| Formula | Space group | Theory | Estimated energy band gap [eV] |
|---|---|---|---|
| Mg16OTe8W7 | I-4 | ML-HSEsol | 0.2 |
| Gd3BiH10C9O5 | Pmn21 | ML-HSE06 | 3.1 |
| InKO8S2 | P212121 | ML-HSE06 | 6.0 |
| As3In5S3 | Pmm2 | ML-HSE06 | 1.1 |
| CuGa3S5 | C222 | ML-HSE06 | 2.3 |
| GeHg3I2 | Cmce | ML-HSE06 | 1.5 |
| AlGeRe | P4/nmm | ML-HSE06 | 0.7 |
| Sn2O(SO4) | C2/c | ML-GW (G0W0 from HSE06) | 5.4 |
| Ba2FLaO9Si3 | P21/m | ML-HSE06 | 6.8 |
| Mg3Sb2Sn2Te12 | P-1 | ML-HSE06 | 0.6 |
| AgAsOF4 | C2 | ML-HSE06 | 3.6 |
| La5Hf4SbSe11 | P2/c | ML-HSE06 | 0.0 |
| Ag4Co2F9 | C2/c | ML-HSE06 | 0.1 |
| Ba2Cu3S10TaV3 | P-62m | ML-HSE06 | 0.2 |
| LaYGa2O6 | P-1 | ML-HSE06 | 5.1 |
| CdH6NbSbSr2 | P3m1 | ML-HSE06 | 1.0 |
| Ni4Mn3Al3O15 | P63/m | ML-HSE06 | 2.3 |
| Cd7P10 | Fdd2 | ML-HSE06 | 1.8 |
| GaGeLi3O5 | Pna21 | ML-HSE06 | 5.4 |
| AsBi8O32Sb7 | P-1 | ML-G0W0 with spin-orbit coupling | 3.8 |
| O5Ta2 | I4/mmm | ML-HSE06+D3 | 3.5 |
| MgBeZnF6 | P42nm | ML-HSE06 | 8.3 |
| Fe2PtI8 | C2/m | ML-HSE06 | 1.7 |
| Ba7RaNb4Mo4O24 | P-1 | ML-HSE06 | 1.4 |